{"formula": "ZnIn7V7PbAs16", "sg": "#5", "xc": "ML-DFT-HSE06", "heat of formation [eV atom⁻¹]": -0.32}
{"formula": "Cu2SiTe2S", "sg": "#36", "xc": "ML-DFT-r2SCAN", "heat of formation [eV atom⁻¹]": -0.20}